Machine-learning estimates for possibly hypothetical materials (not calculations).

Hg4ZrSe6 (mercury zirconium selenide) in R-3c, 300 K by ML-r2SCAN+rVV10 → isotopically pure lattice thermal conductivity 0.46 W/(m K)
NaGeSbTe3 in P21 by ML-r2SCAN+D4 → mean lattice thermal conductivity with one isotope of each element at 300 K by the Boltzmann equation in r2SCAN 0.72 W/(m K)
BaSr2Mn2Si4O14 in C2, at 300 K by ML-r2SCAN+U → isotopically pure lattice thermal conductivity 3.3 W/(m K)
Ho(TeO3)Cl in Pnma, 300 K by ML-DFT (r2SCAN) → isotopically pure lattice thermal conductivity 1.75 W/(m K)
Cs6PdGe2S8 in P-1, at 300 K by ML-DFT (r2SCAN) → isotopically pure lattice thermal conductivity 0.46 W/(m K)
RhSF in C2/m, 300 K by ML-r2SCAN+rVV10 → isotopically pure lattice thermal conductivity 26.8 W/(m K)
YBi(AsO4)2 in Imm2, 300 K by ML-DFT (r2SCAN) → isotopically pure lattice thermal conductivity 2.63 W/(m K)
Ba2CuF6 (barium copper fluoride) in Cmce, 300 K by ML-DFT (r2SCAN) → isotopically pure lattice thermal conductivity 1.13 W/(m K)
ordered Hf0.25Ti0.75O2 in P1 by ML-DFT (r2SCAN) → mean lattice thermal conductivity with one isotope of each element at 300 K by the Boltzmann equation in r2SCAN 3.9 W/(m K)
C13H23ClO in P21, at 300 K by ML-DFT (r2SCAN) → isotopically pure lattice thermal conductivity 1.15 W/(m K)
Gd2Ga3Fe3O12 (gadolinium gallium iron oxide) in P-4m2, 300 K by ML-DFT (r2SCAN) → isotopically pure lattice thermal conductivity 7.4 W/(m K)
MgZr4O9 (magnesium zirconium oxide) in C2/m by ML-DFT (r2SCAN) → mean lattice thermal conductivity with one isotope of each element at 300 K by the Boltzmann equation in r2SCAN 6.4 W/(m K)
CsLaZnSe3 in Cmcm, temperature: 300 by ML-r2SCAN+rVV10 → mean lattice thermal conductivity with one isotope of each element at 300 K by the Boltzmann equation in r2SCAN 1.08 W/(m K)
Cu4Mg2V6O21 (copper magnesium vanadium oxide) in P1 by ML-DFT (r2SCAN) → mean lattice thermal conductivity with one isotope of each element at 300 K by the Boltzmann equation in r2SCAN 1.76 W/(m K)
PdThSe2 (palladium thorium selenide) in P21/c, 300 K by ML-DFT (r2SCAN) → isotopically pure lattice thermal conductivity 1.01 W/(m K)
BaZn2InMoO7 in P-1, temperature: 300 by ML-DFT (r2SCAN) → mean lattice thermal conductivity with one isotope of each element at 300 K by the Boltzmann equation in r2SCAN 2.70 W/(m K)
Cu2ZnGeO2S2 in C2, 300 K by ML-DFT (r2SCAN) → isotopically pure lattice thermal conductivity 5.3 W/(m K)
ScF3 (scandium fluoride) in P6322, temperature: 300 by ML-DFT (r2SCAN) → mean lattice thermal conductivity with one isotope of each element at 300 K by the Boltzmann equation in r2SCAN 5.0 W/(m K)
Ba9Hg2Ge3Br10 in Immm by ML-DFT (r2SCAN) → mean lattice thermal conductivity with one isotope of each element at 300 K by the Boltzmann equation in r2SCAN 0.71 W/(m K)
Mg2Si7Sn3O19 in P21, 300 K by ML-DFT (r2SCAN) → isotopically pure lattice thermal conductivity 1.62 W/(m K)
Al9Bi2Sb9 (aluminum bismuth antimonide) in P-3m1 by ML-DFT (r2SCAN) → mean lattice thermal conductivity with one isotope of each element at 300 K by the Boltzmann equation in r2SCAN 11.6 W/(m K)
In2AlAsSe3 in P1, temperature: 300 by ML-DFT (r2SCAN) → mean lattice thermal conductivity with one isotope of each element at 300 K by the Boltzmann equation in r2SCAN 5.2 W/(m K)
KAu3SnSi2Te6 in P312, temperature: 300 by ML-r2SCAN+rVV10 → mean lattice thermal conductivity with one isotope of each element at 300 K by the Boltzmann equation in r2SCAN 0.323 W/(m K)
Cs3Li2MgPSeS in P4/nmm, 300 K by ML-r2SCAN+rVV10 → isotopically pure lattice thermal conductivity 1.71 W/(m K)